Surrogate-model predictions

Calculations on a carbon–phosphorus defect pair (C$_\text{i}$–P$_\text{Hf}$) in m-hafnium oxide with surrogate HSE06 yield a binding energy (positive = bound) for (P$_\text{Hf}$-C$_\text{i}$)$^{5+}$ from P$_\text{Hf}^{+}$ + C$_\text{i}^{4+}$ of 0.74 eV.
Calculations on a gallium–carbon defect pair (GaAl–CAl) in wurtzite aluminum nitride with ML-HSE06 yield a binding energy (positive = bound) for Fermi energy at the valence band edge of 0.08 eV.
Calculations on a chromium–boron defect pair (Cr$_\text{i}$–B$_\text{Si}$) in 4H-silicon carbide with ML-HSE06 yield a binding energy (positive = bound) for neutral defects of 3.74 eV.
With surrogate HSE06, we obtain for a copper–indium defect pair (Cu$_\text{i}$–In$_\text{C}$) in diamond (carbon) a binding energy (positive = bound) for Fermi energy at the conduction band edge of -0.2 eV.
With ML-predicted HSE06, we obtain for a tantalum–boron defect pair (TaGa–BGa) in wurtzite gallium nitride a binding energy (positive = bound) for neutral defects of 0.34 eV.
With ML-HSE06, we obtain for a silicon–nickel defect pair (SiZr–NiZr) in monoclinic zirconia a binding energy (positive = bound) for (Ni$_\text{Zr}$-Si$_\text{Zr}$)$^{2-}$ from Ni$_\text{Zr}^{2-}$ + Si$_\text{Zr}^{0}$ of 0.56 eV.
With ML-predicted HSE06, we obtain for an oxygen–chlorine defect pair (O$_\text{i}$–Cl$_\text{O}$) in α-alumina in R$\bar{3}$c a binding energy (positive = bound) for Fermi energy at mid-gap of 1.16 eV.
Calculations on a magnesium–aluminum defect pair (MgIn–AlZn) in InGaZnO$_{4}$ (IGZO) in P2/m (an ordered alloy) with ML-HSE06 yield a binding energy (positive = bound) for (Al$_\text{Zn}$-Mg$_\text{In}$)$^{0}$ from Al$_\text{Zn}^{+}$ + Mg$_\text{In}^{-}$ of 0.34 eV.